In AlNi3O (Pm-3m) the ML-estimated cell parameter a is 3.872 Å at room temperature.